Sr2Pd6Ge in R-3m | ML-r2SCAN | elastic constant (C12) 76 GPa
SrCa(SO4)2 in P-3m1 | ML-r2SCAN | elastic constant (C12) 48 GPa
Ba2WO4 in Immm | ML-r2SCAN+U | elastic constant (C12) 68 GPa
Nd2ReN2 in Pnma | ML-r2SCAN | elastic constant (C12) 87 GPa